Predictions of a model fitted to DFT (not calculations)

Mg2La/InAlP2(110) was studied in ML-r²SCAN with HSE06 band edges (remark: this method failed a lab check), where its φBn equals 0.9 eV.